Approximate values: calculated results with some random noise added.

We consider interstitial N diffusion in InP (charge state 0, unpaired electrons: 1) (remark: In r2SCAN, at the highest saddle, a mostly filled level lies 0.20 eV above the host's conduction edge, so with that method's gap the defect may not hold this charge there), for which the approximate DFT (r2SCAN) Em (3D) is about 1.38 eV.
System: an O–Mg defect pair (O_i–Mg_Zn) in ZnGaInO4 (#10, ordered alloy); functional: approximate DFT (r2SCAN); metastable ε(-/2-) − Ev: about 1.30 eV.
In the case of the interface between Ge and the Si(111) substrate, the conduction band offset ΔEc (positive if lower in Si) from approximate DFT (r2SCAN) is 0.3 eV.
Our approximate DFT (r2SCAN) estimate of the ε(+/0) − Ev for Mg on Hf's site next to W on Hf's site in HfZrO4 (Pc, an ordered alloy) is about 0.19 eV.
Approximate DFT (r2SCAN) | Ar migration by the interstitial mechanism in SiC (P63mc, 4H, charge 0) (remark: At the highest saddle the closed shell isn't the lowest electronic state) | migration energy barrier Em parallel to the (0 0 1) plane | about 2.0 eV
Approximate PBE0 predicts the ε(2+/0) − Ev for F on O's site next to N on O's site in HfZrO4 (Pc, an ordered alloy) to be 2.2 eV.
We report the approximate DFT (r2SCAN) Em (3D) for Cu migration by the interstitial mechanism in SiC (P63mc, 4H, charge +1) as about 1.97 eV.
Property: change in electron Schottky barrier height; system: substitutional P on the Ge site coordinated by 4 Ti and 2 Ge (site 7) in an amorphous Ti0.33(Si,Ge)0.67 contact layer on Si0.5Ge0.5 (sample 1); approximate HSE06 + SOC value: about 0.0 eV.
The approximate hybrid DFT (HSE06) prediction for the [0 0 1] migration barrier of interstitial Ca diffusion in rutile TiO2 (charge state +2) (remark: The test that the top is a first-order saddle didn't settle) is about 1.6 eV.
The table lists the approximate r2SCAN (VASP, relaxed) change in electron Schottky barrier height for a-Zr0.50Si0.50/Si interface model 3 with B_Si in plane 2 (site 1, 4 Si in the first shell) as about 0.39 eV.
This section concerns Si (110) covered by Cr3Si, with segregated Ba (remark: this method failed its lab check), whose barrier height ΦBn in approximate r2SCAN with HSE06 band edges is about 0.35 eV.
We report the approximate hybrid DFT (HSE06) highest transition state energy for dopant hopping for As-vacancy-assisted migration of As-site Se in GaAs (charge state +2) (remark: The guest and the vacancy have formal charges of one sign, so they may repel, and be kept together only by the definition) as about 1.15 eV.
Within approximate PBE0, the ε(0/-) − Ev for a Si–Al defect pair (Si_B–Al_B) in h-BN comes to about 4.2 eV.
Modelling the Hg0.5625Mg0.4375S0.5Te0.5–Hg0.4375Cd0.5625S0.375Se0.625 heterointerface on a (001) CdSe substrate with approximate HSE06 + SOC, one finds that the valence band offset ΔEv (positive if lower in Hg0.4375Cd0.5625S0.375Se0.625) is about 0.2 eV.
